Machine-learning estimates (not calculations)

Li4Ba3P4 [Immm] by ML-HSE06 hybrid DFT → electronic permittivity 7.39
Rb2YAcS4 [P2/m] by ML-r2SCAN meta-GGA → electronic permittivity by r2SCAN 4.28